crystal & symmetry & functional & electronic dielectric constant \\
\hline
MnBaOSe & P-3m1, #164 & ML-r2SCAN and HSE06 & 4.55 \\